# Learned estimates of DFT results for known or invented materials (not first-principles results)

an ML model of a learned potential gives a-(Sc2O3)0.418(SiO2)0.582 a specific mass of 3.17 g/cm3.
an ML model of a learned potential predicts that a-K35Ge17Si7Se41 (at.%) has a specific mass of 4.01 g/cm3.
an ML model of a learned potential gives a-(La2O3)0.361(SiO2)0.367(SrO)0.272 a specific mass of 5.06 g/cm3.
an ML model of a learned potential predicts that a-(SiO2)0.788(Ta2O5)0.121(Sc2O3)0.091 has a specific mass of 3.39 g/cm3.
an ML model of a learned potential gives a-(SiO2)0.56(MgO)0.44 a specific mass of 2.54 g/cm3.
an ML model of a learned potential gives amorphous As43Mg35Y22 oxide a specific mass of 4.04 g/cm3.
an ML model of a learned potential predicts that a-Si16As46Te38 (at.%) has a specific mass of 4.67 g/cm3.
an ML model of a learned potential gives a-Si0.74Mg0.26O1.56N0.12 a specific mass of 2.45 g/cm3.